Calculated results with some random noise added

- alpha-Al₂O₃ [R3̄c, no. 167], Zn_Al–Cuᵢ center: approximate HSE06 (remark: Zn_Al–Cu_i(+2) can rearrange into a lower defect; Zn_Al–Cu_i can rearrange into a lower defect) charge-state transition level (2+/+) referenced to the VBM 0.97 eV
- ferroelectric orthorhombic HfO₂, Al_Hf–Ti_Hf center: approximate HSE06 complex binding energy for Al_Hf⁰ + Ti_Hf⁰ -> (Al_Hf–Ti_Hf)⁰ (> 0 is attractive) 0.63 eV